ML estimates for known or invented materials (not first-principles results)

ML-r²SCAN+rVV10 run on Cs2Na6Gd2PaS9 (P-1) finished: mean electron mass = 4.2 m_e
ML-r2SCAN run on Y8Sn5P (I-4) finished: plasma frequency = 1.38 eV
ML-r²SCAN+rVV10 run on film of BaS3(100) on ScB2(11-20) (remark: this method failed a lab check) finished: work of separation = 2.48 J/m²
ML-r²SCAN+rVV10 run on MgAu (Cmcm) finished: energy of formation = -0.55 eV/atom